Estimated by a model fitted to DFT

cubic Ca(110)/pyrite-type PdSb2(100) by ML-estimated r2SCAN+rVV10 → work of separation 1.99 J/m²
orthorhombic Ca2SnO4(101)/cubic CdTe(100) by ML-estimated r2SCAN+rVV10 → work of separation 0.68 J/m²
cubic MgAu(111)/CsCl-type YbPd(111) by ML-estimated r2SCAN+rVV10 → work of separation 3.01 J/m²
NiAs-type RhTe(10-10)/orthorhombic BaB2Se6(001) by ML-estimated r2SCAN+rVV10 (remark: this method failed a lab check: work of separation) → work of separation 0.29 J/m²
trigonal La2O2S(0001)/orthorhombic Al4CO4(110) by ML-estimated r2SCAN+rVV10 → work of separation 1.17 J/m²
Fm-3m Cu(100) on I-42d SiO2(110) by ML-estimated r2SCAN+rVV10 (remark: this method failed a lab check: work of separation) → work of separation 1.47 J/m²
fcc Cu(111)/monoclinic Pt6Si5(001) by ML-estimated r2SCAN+rVV10 → work of separation 3.29 J/m²
cubic CuBr(100)/α-CaF2(110) by ML-estimated r2SCAN+rVV10 → work of separation 0.41 J/m²
tetragonal ZnGa2Te4(100)/rhombohedral CuAlO2(01-12) by ML-estimated r2SCAN+rVV10 → work of separation 0.31 J/m²
hexagonal MoP(10-10)/orthorhombic Ru2Si(010) by ML-estimated r2SCAN+rVV10 → work of separation 3.66 J/m²
RuAl(110) on a rock salt-type NbN(001) substrate by ML-estimated r2SCAN+rVV10 (remark: this method has passed no lab check, and failed one on pairs that react) → work of separation 3.08 J/m²
H-phase Ti2AlN(0001)/trigonal HfS2(0001) by ML-estimated r2SCAN+rVV10 (remark: this method failed a lab check: work of separation) → work of separation 2.35 J/m²
Pm-3m MgPd(100) on Pm-3m SrTiO3(100) by ML-estimated r2SCAN+rVV10 (remark: this method failed a lab check: work of separation) → work of separation 1.46 J/m²
Pnma Pd3B(010) on R-3m AgScO2(0001) by ML-estimated r2SCAN+rVV10 (remark: this method failed a lab check: work of separation) → work of separation 2.46 J/m²
antifluorite Ir2P(110)/cubic Cu3VS4(110) by ML-estimated r2SCAN+rVV10 (remark: this method failed a lab check: work of separation) → work of separation 1.48 J/m²
R-3m Bi3Se4(0001) on Im-3m K(110) by ML-estimated r2SCAN+rVV10 → work of separation 1.46 J/m²